Machine-learning estimates, not calculations

surrogate HSE06 run on ferroelectric orthorhombic hafnium oxide, substitutional calcium impurity at the hafnium site paired with a substitutional phosphorus impurity at the hafnium site (remark: shallow levels aren't counted) finished: charge-state transition level (-1/-3) referenced to the VBM = 4.57 eV
ML-estimated HSE06 run on alpha-quartz SiO2 (P3221), vacancy of O next to interstitial Li (remark: shallow levels aren't counted) finished: charge-state transition level (+1/0) referenced to the VBM = 5.91 eV
estimated HSE06 run on HfZrO4 (Pc), La on Zr's site next to Mn on Zr's site, an ordered alloy (remark: shallow levels aren't counted) finished: charge-state transition level (+1/0) referenced to the VBM = 0.89 eV
ML-HSE06 run on h-boron nitride, substitutional barium impurity at the boron site paired with a substitutional oxygen impurity at the nitrogen site (remark: shallow levels aren't counted) finished: charge-state transition level (0/-1) referenced to the VBM = 5.27 eV
ML-predicted HSE06 run on theta-alumina (C2/m), substitutional beryllium impurity at the aluminum site paired with a manganese interstitial defect (remark: shallow levels aren't counted) finished: charge-state transition level (+1/0) referenced to the VBM = 3.54 eV
estimated HSE06 run on 4H-silicon carbide (P63mc), substitutional boron impurity at the silicon site paired with a substitutional gallium impurity at the carbon site (remark: shallow levels aren't counted) finished: charge-state transition level (+2/+1) referenced to the VBM = 0.06 eV
surrogate HSE06 run on monoclinic gallium oxide, substitutional lanthanum impurity at the gallium site paired with a vanadium interstitial defect (remark: shallow levels aren't counted) finished: charge-state transition level (+1/0) referenced to the VBM = 3.92 eV